Surrogate-model predictions

formula	space group	system	method	binding energy of the complex (Re_Zr (q = -2) + Si_Hf (q = 0) ⇌ (Re_Zr–Si_Hf) (q = -2), positive means attraction) [eV]
ordered Hf0.5Zr0.5O2	Pc, no. 7	Si-Re pair (Si_Hf–Re_Zr), alloy with ordered site occupancy	ML-predicted DFT-HSE06	0.28